# Estimates from a network trained on simulations (not simulated directly)

Compound & Symmetry & Case & Functional & Remark & Result \\
\hline
Li6Zr2GaSi3 & Fm-3m & - & ML-DFT-r2SCAN & - & absorption of a small sphere in water (700 to 1350 nm) 6.30 μm²/μm³ \\
orthorhombic V4Co4IrPd4Ru3 & #25 & - & ML-DFT-r2SCAN & - & Young's modulus 259 GPa \\
tetragonal SrLiScF6 & #102 & - & ML-DFT-HSE06 & - & refractive index 1.438 \\
Ag2SnTeS2 & Imm2 & N on Sn's site & ML-DD-RSH-CAM & further charges may be stable & transition level below conduction band (+1/0) 0.64 eV \\
Hg3O2Cl2 & P21/c & - & ML-DFT-r2SCAN & - & mean phonon frequency 184 cm-1 \\
orthorhombic scandium sesquiselenide & #70 & Se-site As & ML-r²SCAN, against HSE06's band edges & - & defect's deepest level, from the nearer band edge 0.431 eV \\
cubic Zr3Al2Ag3C8 & #221 & - & ML-DFT-r2SCAN & - & states at Fermi level 0.225 per eV per atom \\
triclinic YZr2ZnSn2O12 & #2 & - & ML-r²SCAN+U & - & elastic constant (C11) 258 GPa \\